Approximate values from a learned model for known or invented materials (not simulated directly)

With ML-HSE06+SOC, we obtain for InAs/In0.25Al0.1875Ga0.5625Sb on In0.125Ga0.875Sb(001) (remark: this method failed a lab check) a valence band offset (InAs relative to In0.25Al0.1875Ga0.5625Sb) of -0.50 eV.

Calculations on the (Cu_Ru + Ru_Cu) defect complex in Li6Cu2RuO9 (space group P-3m1) (charge: 0) with ML-r2SCAN yield a formation energy of a close antisite pair of 0.79 eV.

Calculations on Cr(110) on IrSi(011) (MnP structure) with ML-r2SCAN+rVV10 (remark: this method failed a lab check) yield a work of separation W_sep of 4.07 J/m^2.

With ML-r2SCAN+rVV10, we obtain for Cs2LiNbTe4 (space group R3m) a ΔE_f of -0.93 eV atom⁻¹.

With ML-PBEsol, we obtain for Co4Ni (space group I4/m) an electron-phonon resistivity at 300 K of 2.43 μΩ cm.

Calculations on the (Mg_Cu + Cu_Mg) defect complex in MgLaCu (space group P4mm) (charge: 0) with ML-r2SCAN yield a formation energy of a close antisite pair of 0.51 eV.

Calculations on the Au(110)/ML PtS2 contact with ML-r2SCAN+rVV10 yield a work of adhesion W_adh for rigid separation of 0.92 J/m^2.

With ML-r2SCAN+rVV10, we obtain for H14C13SO4 (space group P21/c) an estimated electronic band gap of 3.01 eV.

With ML-r2SCAN+rVV10, we obtain for amorphous hafnium strontium oxide (Sr/(Hf+Sr) = 0.36) (remark: a learned potential made the glass) a formation energy of -3.61 eV atom⁻¹.

Calculations on Sc4P3Se (space group Cmmm) with ML-r2SCAN+rVV10 yield a compression modulus of 102 GPa.

With ML-r2SCAN+U, we obtain for TaTiO4 (space group I41md) (absolute temperature 300 K) a lattice contribution to thermal conductivity in the isotopically pure limit of 9.8 W m⁻¹ K⁻¹.

With ML-r2SCAN+rVV10, we obtain for the Cr3La2 (105) surface (space group I4/mmm) a specific surface energy of 1.14 J/m^2.